compound; space group; system; theory; remark; result
ordered Ga0.5Al0.5P; R3m, no. 160; nickel substituting for aluminum (NiAl), at the defect's most favorable μ limit; ML-r2SCAN with HSE06 band edges; further charges may be stable; formation energy in the 0 charge state with the Fermi level at the valence band maximum 2.0 eV
SrCa2IrO5; Immm, no. 71; -; ML-r²SCAN; -; density ρ 6.1 g/cm^3
Ag13Mo2Pd11Pt10; Amm2; -; ML-r²SCAN; -; stiffness coefficient c12 140 GPa
Ca3Au4Bi; R-3m, no. 166; -; ML-r²SCAN; -; reflectivity (633 nm) 63 %
HfOS; P4/nmm, no. 129; -; ML-HSE; -; real part of the refractive index 2.8
Zn3Mn; Pm-3n, no. 223; -; ML-r²SCAN; -; −ε1/ε2 at 633 nm 0.2
Sr7SiN6; Pbcn, no. 60; -; ML-r2SCAN shifted to the HSE06 gap; -; zero-frequency electronic birefringence Δn(0) 0.026
Pt3AuGe6; R-3m, no. 166; -; ML-r²SCAN; -; ε2 at 633 nm 24
Re5Cr; Cmmm; -; ML-r²SCAN; -; lowest principal unscreened plasma frequency 5.4 eV
Zn2Si2As3P; C2; -; ML-r2SCAN+rVV10; -; vib. free energy (600 K) -113 meV per atom
Sr5Cu2Zn; I4/mcm, no. 140; -; ML-r²SCAN; -; electronic DOS g(EF) 0.7 per eV per atom
La4Bi3H8I16Cl; P1; -; ML-r2SCAN+rVV10 shifted to the HSE06 gap; -; predicted absorption onset relative to the band gap 0.16 eV